Within ML-DFT-r2SCAN, the neutral V_Nb defect in Nb3ZnB6Ir2 [No. 62] (Nb-rich) is found to have a defect formation energy of 2.52 eV.
A neutral Ca vacancy in BaCa2LaTlTe5 [P-4m2] (Ca-rich) was studied in ML-r2SCAN+rVV10, where its defect formation energy equals 5.21 eV.
AuSrB [No. 187] was studied in ML-DFT-r2SCAN, where its bare plasma frequency ω_pl equals 5.13 eV.
Within ML-r2SCAN+rVV10, BiCdY2Te2I9 [No. 12] (at 300 K) is found to have an isotope-pure lattice thermal conductivity (LTC) of 0.42 W/mK.
Ni3Pt2Th [No. 65] was studied in ML-r2SCAN, quasi-harmonic to first order, where its r2SCAN-calculated average linear thermal expansivity at room temperature equals 10.0 ppm/°C.
Within ML-r2SCAN+rVV10 with HSE06 band edges, cubic LaB6(111)/TiO2(101) [P42/mnm] (remark: this method failed a lab check) is found to have a Schottky barrier to the conduction band of 0.46 eV.
Ga11Ru25Hf19 [No. 79] was studied in ML-DFT-r2SCAN, where its G-modulus equals 110 GPa.
melt-quenched amorphous FeNbSi (atomic ratio Fe:Nb:Si = 72:9:19) was studied in ML-DFT-r2SCAN (remark: a learned potential made the glass), where its mass per unit volume equals 7.19 g cm⁻³.
Within ML-r2SCAN+rVV10, Pbam PbZrO3(001) on P63/mmc SrCuAs(10-10) (remark: this method failed a lab check) is found to have a W_sep of 1.07 J m-2.
Within ML-DFT-r2SCAN, glassy Si–Sr–Y–O–N (31.4 at.% Si, 5.9 at.% Sr, 2 at.% Y, 38.9 at.% O and 21.9 at.% N) (remark: a learned potential made the glass) is found to have a per-atom formation energy of -2.29 eV/atom.
Al0.625Ga0.375As/InAs0.125P0.875, coherently strained to (001)-oriented GaAs was studied in ML-HSE06 + spin-orbit coupling (remark: this method failed a lab check), where its valence band step from the second layer to the first layer equals -0.14 eV.
Within an ML model of a dielectric-dependent hybrid + spin-orbit coupling, β-Al0.25In0.25Ga1.5O3/β-AlIn0.25Ga0.75O3, coherently strained to (010)-oriented β-AlGaO3 (remark: this method failed a lab check) is found to have a valence band step from the second layer to the first layer of 0.12 eV.
Within ML-DFT-r2SCAN, a Ta2BaAs2(001) slab [No. 139] is found to have an E_vac − E_F of 1.53 eV.
V7PtMg32O40 [No. 10] was studied in ML-r2SCAN+U (remark: without LO-TO splitting), where its highest optical phonon frequency at Γ equals 665 1/cm.
Within ML-r2SCAN+rVV10 with HSE06 band edges, the Al_P defect in AlP2O6F [No. 15] (remark: further charges may be stable) is found to have a (0/-) charge transition level above the VBM of 2.40 eV.
Ca16Al3ZnSn9As3 [I4/mcm] was studied in ML-DFT-r2SCAN, where its formation energy per atom equals -0.84 eV/atom.
Cu2Sr3Ba [No. 12] was studied in ML-r2SCAN+rVV10, where its formation energy per atom equals 0.00 eV/atom.
Within ML-DFT-r2SCAN, Zn4GeMo3O14 [P-4m2] (at 300 K) is found to have an isotope-pure lattice thermal conductivity (LTC) of 1.72 W/mK.
rhombohedral AgInO2(01-12)/cubic ZnSe(100), fit 2 was studied in ML-r2SCAN+rVV10 (remark: this method failed a lab check), where its W_sep equals 0.87 J m-2.
Within ML-DFT-r2SCAN, NiGd2P2 [No. 194] is found to have a formation energy per atom of -1.47 eV/atom.
Within ML-r2SCAN+rVV10 with HSE06 band edges, P63mc InN(0001)A on P63/mmc K3Sb(0001) is found to have a valence band step from the substrate to the film of -0.49 eV.
Within ML-r2SCAN+rVV10 with HSE06 band edges, tetragonal CuGaS2(101) deposited on hexagonal BaAgP(0001) is found to have a valence band step from the substrate to the film of -1.89 eV.
Within ML-DFT-r2SCAN, the (10-10) surface of MgIn2C2 [P-3m1] (from the bulk band edges) is found to have an ionization potential (IP) of 3.81 eV.
InBi on CdTe(110) was studied in ML-DFT-r2SCAN, where its γ_int equals 0.23 J m-2.
melilite-type ZnBa2Ge2O7 was studied in ML-r2SCAN+U and HSE06, where its ε(0) equals 8.8.
Within ML-DFT-r2SCAN, CaBi2/6H-SiC(0001) is found to have a γ_int of 1.34 J m-2.
Within ML-DFT-r2SCAN, amorphous La66Ta34 oxide (remark: a learned potential made the glass) is found to have a static k value of 22.9.
a solid solution of lanthanum in silver at a temperature of 600 K was studied in ML-DFT-r2SCAN, where its grain-boundary segregation free energy ΔG_seg equals -0.93 eV.
The Te_Sb defect in cubic potassium metaantimonate was studied in ML-r2SCAN with HSE06 band edges (remark: further charges may be stable), where its (+/0) charge transition level above the VBM equals 3.20 eV.
Within ML-r2SCAN+rVV10, a Pt3Hf(021) slab [No. 59] is found to have an E_vac − E_F of 4.96 eV.
SnGdKO4 [No. 113] was studied in ML-DFT-r2SCAN, where its ε_∞ equals 3.53.
Within ML-r2SCAN+rVV10, the FeB-structured TiSi(210)–Al3Sc(111) interface (remark: this method failed a lab check) is found to have a W_sep of 2.38 J m-2.